Estimated by a model fitted to DFT

We ran ML-r2SCAN on migration of interstitial W in ZnS (space group F-43m) (zinc-blende, charge +6) and found that its long-range migration barrier is 1.97 eV.